According to ML-r2SCAN + spin-orbit coupling, Rb2CuPo2 (Immm) has a conduction band spin-splitting energy of 0 meV.
At the ML-r2SCAN + spin-orbit coupling level, C16H14O4 (P-1) shows a conduction band spin-splitting energy of 0 meV.
At the ML-r2SCAN + spin-orbit coupling level, Pa2Hg2O7 (C2/c) shows a conduction band spin-splitting energy of 0 meV.
According to ML-r2SCAN + spin-orbit coupling, SrAg2SiS4 (I222) has a conduction band spin-splitting energy of 0 meV.